Values estimated by a neural network for known or invented materials (not first-principles results)

[ML-DFT (r2SCAN)] PbHf₃C₂ (P6₃/mmc, #194): bulk modulus B0 = 160 GPa
[ML-r²SCAN+U] Ti₂HgCaO₆ (Pmc2₁, #26): bulk modulus B0 = 163 GPa
[ML-r²SCAN+rVV10] CdGeTe₂ (Pnma, #62): bulk modulus B0 = 25.3 GPa
[ML-r²SCAN+rVV10] Bi₃In₂Sc₃Se₁₂ (P2/m, #10): bulk modulus B0 = 38.6 GPa
[ML-DFT-PBEsol] GaFe₃In₂ (C2/m, #12): bulk modulus B0 = 120 GPa
[ML-DFT (r2SCAN)] Hf8Si7SnRh24 (P-43m): bulk modulus B0 = 225 GPa
[ML-r²SCAN+rVV10] Yb8Ba5S (I-4): bulk modulus B0 = 17.2 GPa
[ML-DFT (r2SCAN)] Hf2Co2Nb (P4/mbm): bulk modulus B0 = 157 GPa